Surrogate-model predictions

Calculations on Ni(001)/antifluorite-structured Na$_2$O(111) with ML-estimated r²SCAN+rVV10 (remark: this method failed a lab check: a work of adhesion's change between two substrates) yield a reversible work per unit area to separate the interface into two free surfaces of 0.7 J/m2.

With ML-estimated r²SCAN+rVV10, we obtain for HfPdSn(100)/SrS$_2$(001) a work per unit area to separate the interface into two free surfaces of 3 J/m2.

Calculations on the LiPd(101̄0) (P6̄m2)/Ag₂BaSnSe₄(010) (I222) interface with ML-estimated r²SCAN+rVV10 (remark: this method failed a lab check: work of separation) yield a work per unit area to separate the interface into two free surfaces of 1.4 J/m2.

Calculations on Sr$_3$BiN(110)/Te$_2$O$_5$(001) with ML-estimated r²SCAN+rVV10 yield a work per unit area to separate the interface into two free surfaces of 2 J/m2.

With ML-estimated r²SCAN+rVV10, we obtain for Ta$_2$Ni(110)/Ag(111) a work per unit area to separate the interface into two free surfaces of 3.4 J/m2.

With ML-estimated r²SCAN+rVV10, we obtain for Cmcm FeAl6(111) on P213 PdGa(100) a work per unit area to separate the interface into two free surfaces of 2.6 J/m2.

With ML-estimated r²SCAN+rVV10, we obtain for Zr$_3$Si(100)/TmAu(100) a work per unit area to separate the interface into two free surfaces of 3.2 J/m2.

With ML-estimated r²SCAN+rVV10, we obtain for Cu(111)/spinel-structured ZnAl$_2$O$_4$(001) (remark: this method failed a lab check: a work of adhesion's change between two substrates) a reversible work per unit area to separate the interface into two free surfaces of 0.9 J/m2.

With ML-estimated r²SCAN+rVV10, we obtain for CoSi$_2$(111)/MoSe$_2$(0001) (remark: this method failed a lab check: work of separation) a work per unit area to separate the interface into two free surfaces of 0.5 J/m2.

Calculations on Nd(0001)/TiAl(101) with ML-estimated r²SCAN+rVV10 yield a work per unit area to separate the interface into two free surfaces of 2.7 J/m2.

With ML-estimated r²SCAN+rVV10, we obtain for In(110)/ThTe(111) a work per unit area to separate the interface into two free surfaces of 1.9 J/m2.

Calculations on AlAs(110)/CdBr$_2$(0001) with ML-estimated r²SCAN+rVV10 yield a work per unit area to separate the interface into two free surfaces of 0.2 J/m2.

With ML-estimated r²SCAN+rVV10, we obtain for ScGe$_2$(021)/Cs$_2$HgO$_2$(110) (remark: this method failed a lab check: work of separation) a work per unit area to separate the interface into two free surfaces of 0.7 J/m2.

Calculations on PbBr$_2$(001)/GaAs(111)A with ML-estimated r²SCAN+rVV10 yield a work per unit area to separate the interface into two free surfaces of 0.4 J/m2.

With ML-estimated r²SCAN+rVV10, we obtain for Bi(0001)/Pd(110) a work per unit area to separate the interface into two free surfaces of 2.3 J/m2.

With ML-estimated r²SCAN+rVV10, we obtain for HfSe$_3$(001)/Bi$_4$Si$_3$O$_{12}$(110) a work per unit area to separate the interface into two free surfaces of 0.2 J/m2.

With ML-estimated r²SCAN+rVV10, we obtain for WC(10-10)/Ti$_2$N(111) a work per unit area to separate the interface into two free surfaces of 5.2 J/m2.

With ML-estimated r²SCAN+rVV10, we obtain for Cmcm HfGe2(010) on P6/mmm NbB2(11-20) a work per unit area to separate the interface into two free surfaces of 3.2 J/m2.

With ML-estimated r²SCAN+rVV10, we obtain for P-3m1 Tm2O2S(0001) on P63/mmc WSe2(0001) a work per unit area to separate the interface into two free surfaces of 0.4 J/m2.

With ML-estimated r²SCAN+rVV10, we obtain for MnSb(10-11)/Pt(110) a work per unit area to separate the interface into two free surfaces of 3.7 J/m2.

Calculations on Pd(100)/CuCrO$_2$(1-102) with ML-estimated r²SCAN+rVV10 (remark: this method failed a lab check: work of separation) yield a work per unit area to separate the interface into two free surfaces of 1.8 J/m2.

Calculations on P21/m TiS3(001) on F-43m ZnSe(110) with ML-estimated r²SCAN+rVV10 yield a work per unit area to separate the interface into two free surfaces of 0.2 J/m2.

Calculations on orthorhombic CaSnO$_3$(010)/SrBi$_2$Ta$_2$O$_9$(100) with ML-estimated r²SCAN+rVV10 yield a work per unit area to separate the interface into two free surfaces of 2 J/m2.

Calculations on I4/mmm Tb2O2Te(102) on P-3m1 CaZn2P2(10-11) with ML-estimated r²SCAN+rVV10 yield a work per unit area to separate the interface into two free surfaces of 0.9 J/m2.